Surrogate-model predictions

Compound, Method, Remark, Separation work [J/m²]
TaO2 (110) [P42/mnm]/ZrIr3 (100) [Pm-3m] interface, ML-r2SCAN+rVV10, -, 2.5
MnAl (001) [P4/mmm]/CdSe (10-10) [P63mc] interface, ML-r2SCAN+rVV10, this method failed a lab check: work of separation, 1.4
I4/mcm CoSn2(100) on Pmmn Cu3Al(001), ML-r2SCAN+rVV10, -, 2
Ta2Ni (110) [I4/mcm]/Ni3Si (111) [Pm-3m] interface, ML-r2SCAN+rVV10, -, 5.4
PrBr3 (10-10) [P63/m]/C (111) [Fd-3m] interface, ML-r2SCAN+rVV10, -, 0.4
Cu (110) [Fm-3m]/ZrTe3 (001) [P21/m] interface, ML-r2SCAN+rVV10, -, 1.3
P213 PdGa(110) on Pm-3m SrZrO3(100), ML-r2SCAN+rVV10, this method failed a lab check: work of separation, 1.3
Im-3m Li(111) on I4/mmm Mn2Au(110), ML-r2SCAN+rVV10, -, 1.9
ZrPtGe (001) [Pnma]/Hf2Si (001) [I4/mcm] interface, ML-r2SCAN+rVV10, -, 4.1
TiSb2 (112) [I4/mcm]/Ta2C (0001) [P-3m1] interface, ML-r2SCAN+rVV10, -, 3.6
Imm2 Cu2SnTe3(121) on Pm-3m TbMg(110), ML-r2SCAN+rVV10, -, 1.8
V2C (110) [Pbcn]/RbHoO2 (10-14) [R-3m] interface, ML-r2SCAN+rVV10, this method failed a lab check: work of separation, 1.9
WSi2 (101) [I4/mmm]/MoP2 (111) [Cmc21] interface, ML-r2SCAN+rVV10, -, 2.5
Pmmn TaNi3(001) on C2/c PrNbO4(22-1), ML-r2SCAN+rVV10, this method failed a lab check: work of separation, 1.7
Cu (110) [Fm-3m]/HgIn (10-14) [R-3m] interface, ML-r2SCAN+rVV10, -, 2.2
TiN (100) [Fm-3m]/LiRhO2 (10-14) [R-3m] interface, ML-r2SCAN+rVV10, this method failed a lab check: work of separation, 3.2